# Neural-network predictions for real and hypothetical materials (not first-principles results)

silicon aluminum oxynitride glass (Al/(Si+Al) = 0.43, N/(N+O) = 0.23) was studied in ML-DFT-r2SCAN (remark: a learned potential made the glass), where its energy of formation per atom equals -2.50 eV per atom.

silicon tantalum aluminum oxynitride glass (Ta/(Si+Ta+Al) = 0.14, Al/(Si+Ta+Al) = 0.08, N/(N+O) = 0.35) was studied in ML-DFT-r2SCAN (remark: a learned potential made the glass), where its energy of formation per atom equals -2.17 eV per atom.